Estimates, from a fitted model

Each compound, then its ML-estimated band gap [electronvolts]
Al0.52In0.48N = 2.93
La2Mn2S2O3 = 1.74
Zn0.32Hg0.68Se = 0.52
La4S3AsBr3 = 2.23
B5H7Te = 3.91
Ca3Ti1.7Nb0.3Si3O12 = 1.85
CrAgP1.97As0.03S6 = 1.29
GeHg0.8Cd0.2S2 = 2.15